Estimated by a model fitted to DFT

Ni3P(101) deposited on InF3(0001) | ML-predicted r2SCAN+rVV10 (remark: this method failed a lab check: work of separation) | work of separation: 0.94 J/m2